{"formula": "BaHf4Se8", "sg": "C2/m, No. 12", "xc": "ML-r2SCAN+rVV10", "cohesive energy [eV/atom]": 5.54}
{"formula": "HIn2", "sg": "Fm-3m", "xc": "ML-r2SCAN", "cohesive energy [eV/atom]": 2.23}